Surrogate-model predictions

GaN in P63mc, Cd migration by the interstitial mechanism, wurtzite, charge 0 by ML-r²SCAN => migration barrier 0.75 eV